# A fitted model's guesses for known or invented materials

ML-DFT (r2SCAN) predicts that Ca2Ag3NiPt4 (C2/c) has a L* (CIELAB colour) of 79.8.

ML-DFT (r2SCAN) gives trigonal Zn2HfPt3 (P-3m1) a L* (CIELAB colour) of 77.2.

ML-DFT (r2SCAN) gives tetragonal Pd4CuAg3 (I4/mmm) a L* (CIELAB colour) of 80.0.

ML-DFT (r2SCAN) gives trigonal Ti8Sn2C3Hf3 (P-3m1) a L* (CIELAB colour) of 75.0.